These calculated values have been blurred a little, so none is exact

The Y–Y complex (YTi–YTi) in anatase (TiO2) was studied in approximate DFT-HSE06, where its binding energy E_b (Y_Ti[0] + Y_Ti[0] ⇌ (Y_Ti-Y_Ti)[0], positive means attraction) equals 0.37 eV.
Within approximate DFT-HSE06, the C–vacancy complex (CN–VB) in c-BN (remark: C_N–v_B can rearrange into a lower defect) is found to have a binding energy E_b (C_N[-1] + V_B[0] ⇌ (C_N-V_B)[-1], positive means attraction) of 1.07 eV.
Within approximate DFT-HSE06, C on O's site in alpha-Al2O3 in R-3c is found to have an acceptor ionization energy (0/-1) of 4.05 eV.
Within approximate DFT-r2SCAN, Br migration by the interstitial mechanism in ZrSiO4 in I41/amd (zircon-type, charge +1) is found to have a migration barrier along [0 0 1] of 0.64 eV.
The P–Ti complex (PSi–TiSi) in 4H-SiC was studied in approximate DFT-HSE06, where its binding energy E_b (neutral defects, positive means attraction) equals 0.83 eV.
Within approximate DFT-HSE06, the vacancy–H complex (V_Si–H_i) in tetragonal HfSiO4 in #141 (remark: the host may rearrange around v_Si–H_i(+1); v_Si(0) can rearrange into a lower defect; v_Si can rearrange into a lower defect) is found to have a binding energy E_b (V_Si[0] + H_i[+1] ⇌ (V_Si-H_i)[+1], positive means attraction) of 2.58 eV.
The Ca–Ga complex (CaZr–GaZr) in monoclinic ZrO2 was studied in approximate DFT-HSE06 (remark: the host may rearrange around Ca_Zr–Ga_Zr(+1); a lower state of Ca_Zr–Ga_Zr(+1) may be missing; the host may rearrange around Ca_Zr(0); the host may rearrange around Ga_Zr(+1)), where its binding energy E_b (Ca_Zr[0] + Ga_Zr[+1] ⇌ (Ca_Zr-Ga_Zr)[+1], positive means attraction) equals 0.93 eV.
Within approximate DFT-r2SCAN, H diffusing interstitially in zinc blende BAs (-1 charge state) is found to have a migration energy (E_m) for three-dimensional transport of 0.92 eV.
Within approximate DFT-HSE06, the N–Y complex (NO–YZr) in monoclinic ZrHfO4 in #7 (chemically ordered alloy) (remark: the host may rearrange around N_O–Y_Zr(+6); N_O–Y_Zr(+6) may not be converged; the host may rearrange around N_O(+5); N_O(+5) may not be converged; the host may rearrange around Y_Zr(+1)) is found to have a binding energy E_b (N_O[+5] + Y_Zr[+1] ⇌ (N_O-Y_Zr)[+6], positive means attraction) of 1.08 eV.
The O–Sn complex (OC–SnC) in cubic diamond (C) was studied in approximate DFT-HSE06, where its (+1/0) charge transition level above the VBM equals 0.88 eV.
The Be–H complex (Be_Al–H_i) in AlAs was studied in approximate DFT-HSE06, where its binding energy E_b (Be_Al[-1] + H_i[+1] ⇌ (Be_Al-H_i)[0], positive means attraction) equals 0.66 eV.
Within approximate DFT-HSE06, N on O's site next to Sr on La's site in hexagonal La2O3 in P-3m1 (remark: N_O–Sr_La(+6) may not be converged; the host may rearrange around N_O–Sr_La(+4); N_O–Sr_La(+4) may not be converged) is found to have a (+6/+4) charge transition level above the VBM of 0.62 eV.
Within approximate DFT-HSE06, N incorporated on the O sublattice (NO) in monoclinic Ga2O3 is found to have a (+4/+2) charge transition level below the CBM of 3.34 eV.
Within approximate DFT-r2SCAN, Hf migration by the vacancy mechanism in Y2O3 in Ia-3 (bixbyite, on Y's site, paired with a vacancy of Y, charge -2) is found to have a migration energy (E_m) for three-dimensional transport of 3.24 eV.
Within approximate DFT-HSE06, the Cl–vacancy pair moving on the O sublattice in tetragonal TiSrO3 (+3 charge state) (remark: The guest and the vacancy have formal charges of one sign, so they may repel, and be kept together only by the definition) is found to have a migration energy (E_m) for three-dimensional transport of 0.83 eV.
The F–H complex (F_S–H_i) in molybdenite (MoS2) in #194 was studied in approximate DFT-HSE06, where its binding energy E_b (E_F at midgap, positive means attraction) equals 0.94 eV.